Learned estimates of DFT results for materials that may not exist:

Calculations on Zn4OSe3 [P-43m, no. 215] with ML-HSE06 yield a high-frequency dielectric constant of 5.90.
With ML-r2SCAN+rVV10, we obtain for tetrabromostannane [P21/c, no. 14] an electron effective mass of 0.69 m₀.
Calculations on the sodium vanadium sulfide NaV6S8 [P2, no. 3] with ML-r2SCAN+D4 yield a G of 42.4 GPa.
Calculations on the (010) surface of ordered ZnTe0.5Se0.5 [Cm, no. 8] with an ML model of the study of adsorption in HSE06+D4 (starting from r2SCAN's structures) yield an adsorption energy E_ads of H2O calculated using HSE06 with the D4 dispersion correction of -0.71 eV.
Calculations on GeSbTeSe glass (atomic ratio Ge:Sb:Te:Se = 21:19:23:37) with ML-r2SCAN+D3 (remark: a learned potential made the glass) yield a per-atom formation energy of -0.09 eV atom⁻¹.
Calculations on the crystalline ZnScN2–amorphous ZrO2 interface, with 7 interfacial O atoms per nm² with ML-r²SCAN (remark: a learned potential made the glass; this method failed a lab check) yield a Φ_m,eff of 4.61 eV.
Calculations on neutral V_N in lanthanum americium nitride LaAm5N6 [C2/m, no. 12] (N-rich regime) with ML-r²SCAN yield an E_form of 1.49 eV.
Calculations on the Al0.1875Ga0.8125As0.375Sb0.625/InN0.5625P0.4375 heterojunction, (110) orientation, at the in-plane lattice constant of GaAs with ML-HSE06 + SOC (remark: this method failed a lab check) yield a valence band offset ΔE_v (positive if lower in InN0.5625P0.4375) of 0.61 eV.